Surrogate-model predictions

ML-estimated r2SCAN+rVV10 predicts that Zr2Ni(110) on trigonal La2O3(0001) (remark: this method failed a lab check: work of separation) has an ideal work of separation (W_sep) of 1.88 J/m2.